According to ML-r2SCAN, Mg3BePt2Zn3 (space group P-62m) has an absorption cross section per unit volume of a small sphere in water from 400 to 700 nm of 18 μm²/μm³.